Predictions of a model fitted to DFT for possibly hypothetical materials (not simulated directly).

[ML-r²SCAN] ThHfGe2C12 (space group P3m1): predicted bandgap = 0.00 eV
[ML-r²SCAN] NaYAs2O7 (space group P21) (remark: without LO-TO splitting): highest phonon wavenumber at q = 0 (without LO–TO splitting) = 952 cm^-1
[ML-HSE06 on a learned potential's paths] CsSrP3O9 (space group P-6c2), Cs migration by the interstitial mechanism, charge: 1, path: the easiest: migration barrier = 0.95 eV
[ML-r²SCAN+U] Ni3TiO5 (space group R-3m): predicted bandgap = 2.57 eV
[ML-r²SCAN, quasi-harmonic to first order] Rb2HgPdF6 (space group Fm-3m): average linear CTE at 300 K (r2SCAN) = 13.7 ppm/°C
[ML-r²SCAN] Ca2AgIn3 (space group Pmm2): plasma frequency = 4.91 eV
[ML-r²SCAN+U] NaFe2Rh3Se8 (space group R3m), (11-20) surface: ionization potential = 5.27 eV
[ML-r²SCAN+rVV10] AgMo(PO4)F2 (space group P-1): predicted bandgap = 0.70 eV
[ML-r²SCAN] Ra6AlGaN6 (space group P-1), (20-1) surface: ionization potential = 1.70 eV
[an ML model of a dielectric-dependent hybrid with spin–orbit coupling] SrZrO3/PbZr0.5Ti0.5O3 on Ba0.5Pb0.5TiO3(001) (remark: this method failed a lab check): ΔEc (PbZr0.5Ti0.5O3 relative to SrZrO3) = -1.35 eV
[ML-r²SCAN+rVV10] 1L-SnO supported on In(101): Wad (unrelaxed) = 0.37 J/m2
[ML-r²SCAN+rVV10] amorphous Zn48Ga20As16In16 oxide (remark: a learned potential made the glass): formation energy per atom = -1.74 eV per atom
[ML-r²SCAN+rVV10] Cs3La2AcSe6 (space group C2/m): electron band mass = 0.58 mₑ
[ML-r²SCAN+rVV10] Bi2TeSeCl2 (space group P3m1): formation enthalpy = -0.76 eV per atom
[ML-r²SCAN+rVV10] YNiRhSe5 (space group P3): predicted bandgap = 0.00 eV
[ML-r²SCAN] Ca3Ga2Sn7 (space group R-3m): predicted bandgap = 0.00 eV
[ML-r²SCAN] Sr2Li4SnGeS8 (space group P21), T = 300 K: monoisotopic lattice thermal conductivity = 1.15 W m-1 K-1
[ML-r²SCAN with HSE06's shift] amorphous Te34N34P19Al13 oxide (remark: a learned potential made the glass; this method failed a lab check): predicted Tauc bandgap Eg = 3.94 eV
[ML-r²SCAN] Sr2BaAlO4F (space group P21): isotropic average of the lattice thermal conductivity tensor at 300 K without isotopic disorder (phonon Boltzmann equation, r2SCAN meta-GGA) = 1.40 W m-1 K-1
[ML-r²SCAN] ThCu4Al8 (space group P21/m): shear modulus of elasticity = 66 GPa
[ML-r²SCAN] CaDy8O6 (space group P2/m), (0 0 1)-oriented surface: electron work function = 3.02 eV
[ML-HSE06 with spin–orbit coupling] GaAs/Al0.6875Ga0.3125As interface on GaP(001) (remark: this method failed a lab check): ΔEv (GaAs relative to Al0.6875Ga0.3125As) = 0.42 eV
[ML-r²SCAN] Pt2Pd (space group P-3m1), (01-14)-oriented surface: E_surf = 1.77 J/m2
[ML-r²SCAN] Ti8C3Sb2N3 (space group Pbam): plasma frequency = 2.88 eV
[ML-r²SCAN with hybrid band edges] a-Al2Ti2O7/Ge heterojunction (remark: a learned potential made the glass; this method failed a lab check): electron barrier height = 1.59 eV
[ML-r²SCAN+rVV10 with HSE06 band edges] 1L-ZrS2 supported on NbS2 (remark: this method failed a lab check): Schottky barrier height for electrons = 1.13 eV
[ML-r²SCAN+rVV10] Si25As18Se57 glass (remark: a learned potential made the glass): tensile modulus = 14.1 GPa
[ML-r²SCAN+rVV10] Cu5InTe4 (space group P-42m), (0 0 1)-oriented surface: E_surf = 0.43 J/m2
[ML-r²SCAN+rVV10] Cr3BiSe4F4 (space group C2/c): predicted bandgap = 0.69 eV
[ML-r²SCAN+rVV10 with HSE06 band edges] Bi2S2Se (space group R-3m), N_Se (remark: further charges may be stable): (0/1-) acceptor level above the valence band = 0.15 eV
[ML-r²SCAN] antimony nitride (SbN) (space group P63mc): orientation-averaged linear expansion coefficient α(300 K) = 9.8 ppm/°C
[ML-r²SCAN+rVV10 on a learned potential's paths] Sc2OS (space group P63/mmc), O interstitial migration, path: the easiest: migration barrier = 1.57 eV